Output of a DFT surrogate for possibly hypothetical materials

Within ML-hybrid DFT (HSE06), Mg2BaV2O8 (P21/c) is found to have a predicted band-gap energy of 5.30 eV.